Estimates for ideal, clean interfaces

{"formula": "hexagonal Hf5Ge3(10-10) on a cubic SrPd2(110) substrate", "xc": "ML-predicted r2SCAN+rVV10", "work of separation [J/m^2]": 3.72}
{"formula": "Fm-3m ThGe(100) on P3121 BaZnO2(01-12)", "xc": "ML-predicted r2SCAN+rVV10", "remark": "this method failed a lab check: work of separation", "work of separation [J/m^2]": 1.95}
{"formula": "B2 ThTe(110) on a hexagonal CuScO2(10-10) substrate", "xc": "ML-predicted r2SCAN+rVV10", "remark": "this method failed a lab check: work of separation", "work of separation [J/m^2]": 1.39}
{"formula": "Fm-3m YH2(111) on Fm-3m LaP(100)", "xc": "ML-predicted r2SCAN+rVV10", "remark": "this method failed a lab check: work of separation", "work of separation [J/m^2]": 1.21}
{"formula": "β-DyH2(111) on a hexagonal Sc2O2S(0001) substrate", "xc": "ML-predicted r2SCAN+rVV10", "remark": "this method failed a lab check: work of separation", "work of separation [J/m^2]": 1.7}
{"formula": "Pm-3m ScRh3(110) on Pn-3m Ag2O(110)", "xc": "ML-predicted r2SCAN+rVV10", "remark": "this method failed a lab check: work of separation", "work of separation [J/m^2]": 3.96}
{"formula": "rock-salt ThGe(100) on a monoclinic Ni3Sn4(001) substrate", "xc": "ML-predicted r2SCAN+rVV10", "work of separation [J/m^2]": 1.92}
{"formula": "Na(110) on TiSi2(001) (C49 structure)", "xc": "ML-predicted r2SCAN+rVV10", "remark": "this method has passed no lab check, and failed one on pairs that react", "work of separation [J/m^2]": 1.03}
{"formula": "Pm-3m PrHg(100) on I-43d Cu15Si4(110)", "xc": "ML-predicted r2SCAN+rVV10", "work of separation [J/m^2]": 2.89}
{"formula": "cubic RuAl(100) on a cubic CdTe(100) substrate", "xc": "ML-predicted r2SCAN+rVV10", "remark": "this method failed a lab check: work of separation", "work of separation [J/m^2]": 2.72}
{"formula": "orthorhombic YSi(001) on a monoclinic CoGe(110) substrate", "xc": "ML-predicted r2SCAN+rVV10", "work of separation [J/m^2]": 2.66}
{"formula": "hexagonal MnAs(10-10) on a tetragonal Mo2N(001) substrate", "xc": "ML-predicted r2SCAN+rVV10", "work of separation [J/m^2]": 1.99}
{"formula": "D03 LaMg3(100) on a tetragonal LaOCl(001) substrate", "xc": "ML-predicted r2SCAN+rVV10", "remark": "this method failed a lab check: work of separation", "work of separation [J/m^2]": 0.4}
{"formula": "P-3m1 PtSe2(0001) on I41/amd CaCrO4(100)", "xc": "ML-predicted r2SCAN+rVV10", "remark": "this method failed a lab check: work of separation", "work of separation [J/m^2]": 0.37}
{"formula": "B2 HoHg(100) on an orthorhombic antiperovskite Ba3GeO(010) substrate", "xc": "ML-predicted r2SCAN+rVV10", "remark": "this method failed a lab check: work of separation", "work of separation [J/m^2]": 1.57}
{"formula": "face-centered cubic Rh(110) on a rhombohedral Pd20Te7(01-12) substrate", "xc": "ML-predicted r2SCAN+rVV10", "work of separation [J/m^2]": 3.36}
{"formula": "tetragonal Ti5Si4(001) on a monoclinic Ag2SiS3(001) substrate", "xc": "ML-predicted r2SCAN+rVV10", "remark": "this method failed a lab check: work of separation", "work of separation [J/m^2]": 1.92}
{"formula": "trigonal TiSe2(0001) on a rhombohedral RbTmO2(0001) substrate", "xc": "ML-predicted r2SCAN+rVV10", "remark": "this method failed a lab check: work of separation", "work of separation [J/m^2]": 0.43}
{"formula": "Tl(0001) on Pd2Si(10−11) (Fe2P structure)", "xc": "ML-predicted r2SCAN+rVV10", "remark": "this method has passed no lab check, and failed one on pairs that react", "work of separation [J/m^2]": 1.59}
{"formula": "hexagonal TiB2(10-12) on a cubic TiPtSn(110) substrate", "xc": "ML-predicted r2SCAN+rVV10", "remark": "this method failed a lab check: work of separation", "work of separation [J/m^2]": 3.53}
{"formula": "cubic CeO2(111) on a rhombohedral Ca2AsI(0001) substrate", "xc": "ML-predicted r2SCAN+rVV10", "work of separation [J/m^2]": 0.17}
{"formula": "tetragonal TiH2(101) on a C49 ZrSi2(010) substrate", "xc": "ML-predicted r2SCAN+rVV10", "work of separation [J/m^2]": 2.61}
{"formula": "Fm-3m LaMg3(111) on I-42d AgGaSe2(101)", "xc": "ML-predicted r2SCAN+rVV10", "remark": "this method failed a lab check: work of separation", "work of separation [J/m^2]": 2.31}
{"formula": "cubic SrTe(100) on a half-Heusler YPtSb(100) substrate", "xc": "ML-predicted r2SCAN+rVV10", "work of separation [J/m^2]": 1.26}
{"formula": "cubic PbSe(100) on a kesterite-type Cu2ZnGeTe4(001) substrate", "xc": "ML-predicted r2SCAN+rVV10", "work of separation [J/m^2]": 0.67}
{"formula": "Pm-3m HoHg(111) on Fm-3m LaN(100)", "xc": "ML-predicted r2SCAN+rVV10", "remark": "this method failed a lab check: work of separation", "work of separation [J/m^2]": 1.63}
{"formula": "cubic LaPt2(111) on a hexagonal SrAg5(0001) substrate", "xc": "ML-predicted r2SCAN+rVV10", "work of separation [J/m^2]": 2.59}
{"formula": "α-Ti3AlC2(0001) on a cubic LaRh2(100) substrate", "xc": "ML-predicted r2SCAN+rVV10", "work of separation [J/m^2]": 4.01}
{"formula": "cubic Laves phase NdMg2(100) on a tetragonal K2MgH4(001) substrate", "xc": "ML-predicted r2SCAN+rVV10", "remark": "this method failed a lab check: work of separation", "work of separation [J/m^2]": 0.53}
{"formula": "cubic PtAl(111) on a rhombohedral TlBiS2(0001) substrate", "xc": "ML-predicted r2SCAN+rVV10", "remark": "this method failed a lab check: work of separation", "work of separation [J/m^2]": 1.15}
{"formula": "orthorhombic KAs(001) on a trigonal La2O3(0001) substrate", "xc": "ML-predicted r2SCAN+rVV10", "work of separation [J/m^2]": 0.36}
{"formula": "orthorhombic IrSi(101) on a hexagonal TaSi2(0001) substrate", "xc": "ML-predicted r2SCAN+rVV10", "work of separation [J/m^2]": 3.42}